According to ML-DFT (r2SCAN), tetragonal MoMnCo₄O₂ (I4̄2d) has a μ_0M_s of 0.769 T.
According to ML-r2SCAN+U, FeV3O8 (Cm) has a vibrational Helmholtz energy A_vib at 200 K of 65.5 meV atom⁻¹.